Machine-learning estimates, not calculations

{"compound": "Fm-3m HfB12(111) on Pm-3m YAg(111)", "method": "surrogate r²SCAN+rVV10", "work of separation [J/m²]": 3.75}
{"compound": "Ti3AlN(100)/PbZrO3(001)", "method": "surrogate r²SCAN+rVV10", "remark": "this method failed a lab check: work of separation", "work of separation [J/m²]": 2.97}
{"compound": "LiTl(110)/Cs2ZrCl6(110)", "method": "surrogate r²SCAN+rVV10", "remark": "this method failed a lab check: work of separation", "work of separation [J/m²]": 0.27}
{"compound": "Fe4N(100)/WS2(0001)", "method": "surrogate r²SCAN+rVV10", "remark": "this method failed a lab check: work of separation", "work of separation [J/m²]": 1.44}
{"compound": "Pm-3m LuMg(100) on I41/amd YSi2(001)", "method": "surrogate r²SCAN+rVV10", "work of separation [J/m²]": 3.16}
{"compound": "YIr2(110)/IrO2(110)", "method": "surrogate r²SCAN+rVV10", "work of separation [J/m²]": 3.43}
{"compound": "Re(0001)/V2AlC(0001)", "method": "surrogate r²SCAN+rVV10", "work of separation [J/m²]": 5.88}
{"compound": "B6O(01-12)/Ta3N5(110)", "method": "surrogate r²SCAN+rVV10", "work of separation [J/m²]": 2.22}